ML estimates for known or invented materials (not calculations):

Calculations on GaAsP (50% P)/AlN, pseudomorphic on AlP(001) with ML-HSE06 + spin-orbit coupling (remark: this method failed a lab check) yield a conduction band offset Ec(AlN) − Ec(GaAs0.5P0.5) of 0.38 eV.
Calculations on Al0.375Ga0.625As0.875P0.125/Zn0.3125Mg0.6875S0.875Se0.125, pseudomorphic on Zn0.5625Mg0.4375S(001) with ML-HSE06 + spin-orbit coupling (remark: this method failed a lab check) yield a conduction band offset Ec(Zn0.3125Mg0.6875S0.875Se0.125) − Ec(Al0.375Ga0.625As0.875P0.125) of -0.04 eV.
With ML-HSE06 + spin-orbit coupling, we obtain for AlAsSb (87.5% Sb)/Al0.8125Ga0.1875As0.375Sb0.625, pseudomorphic on InP(001) (remark: this method failed a lab check) a conduction band offset Ec(Al0.8125Ga0.1875As0.375Sb0.625) − Ec(AlAs0.125Sb0.875) of 0.08 eV.
Calculations on In0.125Al0.875As/Al0.6875Ga0.3125As on InP(001) with ML-HSE06 + spin-orbit coupling (remark: this method failed a lab check) yield a conduction band offset Ec(Al0.6875Ga0.3125As) − Ec(In0.125Al0.875As) of 0.02 eV.